These calculated values have been blurred a little, so none is exact

crystal	case	theory	binding energy (Fermi level at the valence band's top) [eV]
diamond cubic Si	Bi atom occupying a Si site paired with interstitial Ni	approximate HSE06	-0.82